However they are worded, all statements below give machine-learned estimates of the named method's results, not calculations or measurements. Some random noise has been added.

According to estimated HSE06, the association energy (energy released on pairing, with all species neutral) for one Ta atom in place of a host Ge atom next to the Sn-on-Si substitution in SiGe (F-43m) equals 0.5 eV.
Turning to SiGe with one Hf atom in an interstitial position sitting right next to the Be_Ge substitutional defect, the estimated HSE06 pair binding energy (energy of the isolated neutral defects minus that of the neutral pair) amounts to 2.40 eV.
Result for the vacancy-centred Zn2V cluster in germanium, estimated HSE06 level, total binding energy (neutral cluster relative to all its separate neutral parts, positive if bound): 2.2 eV.
The table lists the estimated HSE06 incremental binding energy (separate cluster and interstitial minus the combined complex, all neutral) for an extra Ta atom between lattice sites bound to a cluster of three Bi substituted next to a vacancy in Ge (Fd-3m) as 1.24 eV.
For reference, the estimated HSE06 defect-pair binding energy for a defect pair in SiGe (F-43m) with one Pd atom in an interstitial position next to one Pd atom in an interstitial position (remark: all defects neutral) is 0.6 eV.
Based on estimated HSE06, the neutral-pair binding energy (positive when the pair is more stable than its separate neutral parts) for a defect pair in SiGe, ordered as zinc blende (the real alloy is random) with an interstitial Al atom next to the N_Ge substitutional defect is estimated at 3.4 eV.
[estimated HSE06] The pair stabilization energy (energy saved by combining two neutral defects into a neutral complex) for the first-neighbour pair formed by substitutional Si and the Al_i defect in germanium is about 0.34 eV.
For the complex formed when an extra Zn atom between lattice sites joins a vacancy whose nearest neighbours include two Sb in silicon, estimated HSE06 gives the sequential binding energy (energy with which the preformed neutral cluster holds one further neutral interstitial) as 4.6 eV.
Evaluating the stepwise interstitial binding energy for a single Au interstitial attached to the CV complex in silicon (remark: all defects neutral) with estimated HSE06 gives about 5.95 eV.
In the case of substitutional Cu on the Ge site in the first coordination shell of an extra Cu atom between lattice sites in SiGe (remark: all defects neutral), the pair binding energy from estimated HSE06 is 1.60 eV.
For a single Au interstitial next to the Cu_Si substitutional defect in SiGe, ordered as zinc blende (the real alloy is random) (remark: all defects neutral), the defect-defect binding energy at the estimated HSE06 level of theory is about 1.8 eV.
We consider interstitial Ru as a nearest neighbour of La occupying one Si site in silicon, for which the estimated HSE06 neutral-state binding energy is 2.69 eV.
The short answer is that the estimated HSE06 pair binding energy (neutral charge states, negative if unbound) for substitutional Be on the Ge site paired with Pt substituting for Si at nearest-neighbour distance in SiGe (F-43m) is about 0.3 eV.
Method: estimated HSE06; property: pair binding energy (energy of the isolated neutral defects minus that of the neutral pair); structure: one W atom in an interstitial position as a nearest neighbour of a single W interstitial in SiGe, ordered as zinc blende (the real alloy is random); value: 1.0 eV.
Our estimated HSE06 estimate of the interstitial trapping energy for the complex formed when one Pt atom in an interstitial position joins a complex of one vacancy and three Mg on adjoining lattice sites in Si (Fd-3m) (remark: all defects neutral) is 2.9 eV.
Within estimated HSE06, the binding energy (energy released when two neutral defects form a neutral pair) for a pair of adjacent defects in SiGe comprising B on the Si sublattice and a single Pt interstitial comes to 1.1 eV.
